formula, symmetry, case, functional, remark, result
YRh2 on ZnS(001), -, -, ML-r²SCAN with HSE06 band edges, this method failed a lab check, electron barrier 0.8 eV
HfNi₂Ga contact to AlGaN₂(10-10), -, -, ML-r²SCAN with HSE06 band edges, this method failed a lab check, electron barrier 1.7 eV
amorphous Al85H15 at 2.291 g/cm³, -, -, ML-r²SCAN+rVV10, a learned potential made the glass, Young's modulus 99 GPa
Br2 I2 O1 W1, #12, -, ML-r²SCAN+rVV10, without LO-TO splitting, highest zone-center phonon frequency 653 cm⁻¹
Al1 W4(121) slab, #87, -, ML-RPBE, -, adsorption energy of H by RPBE -0.7 eV
NaSbS2, R-3m, -, ML-HSE06+D3, -, formation energy -0.7 eV per atom
Bi1 Ga2 In1 Mo2 O12, #49, -, ML-r²SCANh, -, static dielectric constant 34
Cu4 Ge4 Mo3, #71, -, ML-r²SCAN, -, bulk modulus 180 GPa
"interface of In₀.₃₇₅Ga₀.₆₂₅As₀.₅Sb₀.₅ with In₀.₈₇₅Ga₀.₁₂₅As₀.₈₇₅P₀.₁₂₅, strained to InP (110)", -, -, ML-HSE06 + SOC, this method failed a lab check, electron barrier from the first layer into the second -0.4 eV
"interface of KSbO₃ with LaAlO₃, strained to Sr₀.₅Ca₀.₅TiO₃ (001)", -, -, an ML model of a dielectric-dependent hybrid + SOC, this method failed a lab check, hole barrier from the first layer into the second -0.7 eV
Nb₃B₂(100) [P4/mbm]/TlBr(110) [Pm-3m], -, -, ML-r²SCAN+rVV10, this method failed a lab check, work of separation 1.6 J/m²
Td-WTe₂ contact to monolayer PtSe₂, -, -, ML-r²SCAN+rVV10, -, unrelaxed work of separation 0.3 J/m²
50.4La₂O₃·45SiO₂·4.7Y₂O₃ glass, -, -, ML-HSE, a learned potential made the glass, predicted gap with tail states 5.3 eV
SrAu₂O₄(112) [I4₁/a]/CoGe(001) [C2/m], -, -, ML-r²SCAN+rVV10, this method failed a lab check, work of separation 3.6 J/m²
LiOH·H₂O(100) slab, #12, -, ML-r²SCAN, -, ionization potential 5.6 eV
Ta2Nb4ZnHg2O18, Cm, -, ML-r²SCAN+rVV10, -, shear modulus 62 GPa
Mo₃Ga(110) [Pm-3n]/CaZn₂P₂(0001) [P-3m1] interface, -, -, ML-r²SCAN+rVV10 with HSE06 band edges, this method failed a lab check, electron barrier 0.7 eV
Mg contact to ZnTe(001), -, -, ML-r²SCAN, -, interface energy -0.4 J/m²
YRh contact to N-terminated diamond(110), -, -, ML-r²SCAN, -, interface energy 4.3 J/m²
YAg(100) [Pm-3m]/Cs₂O(0001) [R-3m] interface, -, -, ML-r²SCAN+rVV10 with HSE06 band edges, this method failed a lab check, electron barrier 1.7 eV
Ba2SrIn2, C2/m, (11-2) surface, an ML model of the study of adsorption in HSE06+D4 (starting from r²SCAN's structures), -, adsorption energy of O by HSE06+D4 -2.1 eV
K₂PtCl₄(100) [P4/mmm]/BaNiF₆(11-20) [R-3m], -, -, ML-r²SCAN+rVV10, this method failed a lab check, work of separation 0.4 J/m²
Co1 H2 In1 Th1(334) slab, #63, -, ML-r²SCAN, -, surface energy 1.1 J/m²
Cr₂O₃(01-12) [R-3c]/HfO₂(001) [P4₂/nmc], -, -, ML-r²SCAN+rVV10, this method failed a lab check, work of separation 2.7 J/m²
Ge5 La1, #71, -, ML-r²SCAN, -, resistivity at 300 K 36 μΩ cm
BaF₂(111) [Fm-3m]/K₃P(0001) [P6₃/mmc], -, -, ML-r²SCAN+rVV10, this method failed a lab check, work of separation 0.3 J/m²
Fe₃Ga contact to diamond(100), -, -, ML-r²SCAN with HSE06 band edges, this method failed a lab check, electron barrier 4.2 eV
C₃H₄N₄Na₂O₇, #15, -, ML-r²SCAN, -, shear modulus 11 GPa
Zr₀.₅₈Hf₀.₂₉Y₀.₁₃O₁.₄₅₆N₀.₃₂ glass, -, -, ML-r²SCAN, a learned potential made the glass, static dielectric constant 24
dirubidium carbonate (Rb₂CO₃), #14, (110) surface, ML-r²SCAN, -, ionization potential 3.6 eV
CaTi3V, Cmmm, -, ML-r²SCAN, -, plasma frequency 2.2 eV
Cu1 La1 Se2, #87, -, ML-r²SCAN+rVV10, -, shear modulus 27 GPa